Calculated results with some random noise added

At the approximate HSE level, the Al-La pair (Al_Hf–La_Hf) in monoclinic hafnium oxide in No. 14 shows a complex binding energy for Fermi energy at the conduction band edge (positive means attraction) of 0.48 eV.